These calculated values have been blurred a little, so none is exact.

The approximate PBE0 result for the binding energy (positive = bound) for (N_O-Ta_Hf)[+3] from N_O[+2] + Ta_Hf[+1] of a N atom occupying an O lattice site adjacent to a Ta atom occupying a Hf lattice site in polar orthorhombic hafnium oxide (Pca21) is -0.29 eV.
The table lists the approximate HSE06 hybrid DFT binding energy (positive = bound) for (F_O-H_i)[−2] from F_O[−1] + H_i[−1] for a F atom occupying an O lattice site adjacent to H in an interstitial position in cubic scandium oxide (Ia-3) as -0.50 eV.
Approximate HSE06 hybrid DFT puts the binding energy (positive = bound) for (Be_C-Va_C)[0] from Be_C[0] + Va_C[0] for a Be-vacancy complex in carbon (Fd-3m) at about 5.25 eV.
Approximate HSE06 hybrid DFT puts the binding energy (positive = bound) for (N_O-N_O)[−1] from N_O[−1] + N_O[0] for a N atom occupying an O lattice site adjacent to a N atom occupying an O lattice site in rutile tin dioxide (P42/mnm) at about -0.17 eV.
Modelling a Hf atom occupying a Zr lattice site adjacent to a vacant O site in monoclinic zirconia (P21/c) with approximate HSE06 hybrid DFT, one finds that the binding energy (positive = bound) for Fermi level in the middle of the gap is 0.07 eV.
For the binding energy (positive = bound) for (In_Hf-S_O)[+5] from In_Hf[−1] + S_O[+6] of an In atom occupying a Hf lattice site adjacent to a S atom occupying an O lattice site in m-hafnium oxide (remark: In_Hf–S_O(+5) can rearrange into a lower defect; In_Hf–S_O(+5) may not be converged; the host may rearrange around S_O(+6); S_O(+6) may not be converged; a level of In_Hf–S_O may be missing), approximate PBE0 yields 2.29 eV.
The approximate PBE0 number for the binding energy (positive = bound) for (Al_Si-O_i)[−1] from Al_Si[−1] + O_i[0] of an Al atom occupying a Si lattice site adjacent to O in an interstitial position in β-silicon nitride is about 0.0 eV.
Within approximate PBE0, the binding energy (positive = bound) for (Al_Hf-H_i)[−2] from Al_Hf[−1] + H_i[−1] for Al on Hf's site next to interstitial H in monoclinic HfO2 (P21/c) comes to about -0.04 eV.
Modelling a S atom occupying an O lattice site adjacent to H in an interstitial position in low quartz (silica) with approximate HSE06 hybrid DFT, one finds that the binding energy (positive = bound) for Fermi level in the middle of the gap is about 0.58 eV.
The approximate HSE06 hybrid DFT result for the binding energy (positive = bound) for Fermi level at the host's own trapped hole's level of C on O's site next to interstitial Li in β-Ga2O3 (C2/m) (remark: C_O–Li_i(+5) may not be converged; the host may rearrange around C_O–Li_i(+5); C_O(+5) may not be converged) is -2.3 eV.
